Estimated by a model fitted to DFT

When La<sub>Hf</sub>–O<sub>i</sub> in monoclinic hafnium dioxide is calculated with ML-estimated HSE06, the binding energy (positive if they attract) (La_Hf(-1) + O_i(0) → La_Hf–O_i(-1)) is 0.58 eV. When Ti on Si's site next to interstitial C in 4H-SiC in P63mc is calculated with surrogate HSE06 (remark: shallow levels aren't counted), the transition level above valence band (0/-1) is 2.22 eV. We ran ML-HSE06 on Hf<sub>Al</sub>–La<sub>Al</sub> in θ-aluminium oxide in C2/m (remark: shallow levels aren't counted) and found that its transition level above valence band (+1/0) is 5.51 eV.